These calculated values have been blurred a little, so none is exact

GaSb, diffusing Hf interstitials in the +1 charge state, zinc-blende, unpaired electrons: 3 by approximate r2SCAN (remark: If the spin changes on the way, to 1 unpaired electrons, the barrier in r2SCAN could be as low as 1.19 eV) -> migration enthalpy (in all three dimensions) 2.03 eV
4H-SiC, single Al atom replacing Si as a nearest neighbour of a vacancy on the Si sublattice by approximate HSE06 (remark: Al_Si–v_Si(-4) may not be converged; Al_Si–v_Si can rearrange into a lower defect; v_Si(-4) may not be converged; v_Si can rearrange into a lower defect) -> binding energy for E_F pinned at the conduction band's bottom -1.21 eV
alpha-SnO (P4/nmm), In on Sn's site next to N on O's site by approximate HSE06 -> neutral binding energy 0.36 eV
zinc-blende CdTe, Na on Cd's site next to a vacancy of Cd by approximate HSE06 -> binding energy at E_F = the valence band's top 0.84 eV
SnO2 (P42/mnm), interstitial Sb atoms carrying total charge +5, rutile by approximate r2SCAN (remark: In r2SCAN a form with the displaced host atom further from the guest, or the host further rearranged, lies up to 0.4 eV below the lowest compact form) -> energy barrier for diffusion (excluding formation) (along [0 0 1]) 2.15 eV
2H-WS2 (P63/mmc), O on the S sublattice in the first coordination shell of substitutional Mo on the W site by approximate HSE06 -> complex binding energy for total charge 0 -0.01 eV
silicon, substitutional germanium on the silicon sublattice next to a chlorine interstitial by approximate HSE06 -> charge-conserving binding energy for Ge_Si(0) + Cl_i(+1) → Ge_Si–Cl_i(+1) 0.01 eV
bixbyite Sc2O3, oxygen vacancy by approximate HSE06 (remark: at or just beyond a band edge in HSE06) -> -1/-2 charge-state transition energy above the VBM 5.56 eV
baddeleyite-type HfO2, Ba on Hf's site next to Si on Hf's site by approximate HSE06 -> defect-pair binding energy for Ba_Hf(-2) + Si_Hf(0) → Ba_Hf–Si_Hf(-2) 1.17 eV
HfZrO4 (Pc), Si substituting for Hf next to a vacant Zr site, an ordered alloy by approximate HSE06 (remark: Si_Hf–v_Zr(0) can rearrange into a lower defect; the host may rearrange around Si_Hf–v_Zr(0); Si_Hf–v_Zr can rearrange into a lower defect; v_Zr(0) can rearrange into a lower defect; the host may rearrange around v_Zr(0); v_Zr can rearrange into a lower defect) -> binding energy (positive if they attract) (Si_Hf(0) + v_Zr(0) → Si_Hf–v_Zr(0)) 1.11 eV
bulk 2H-MoS2, Br_int [+1] by approximate HSE06 (remark: The test that the top is a first-order saddle didn't settle) -> hopping barrier for long-range diffusion (within the (0 0 1) plane) 0.1 eV
zinc-blende InP, Se on P moving with a neighbouring V_P, q = 0 by approximate r2SCAN -> migration barrier (in all three dimensions) 2.5 eV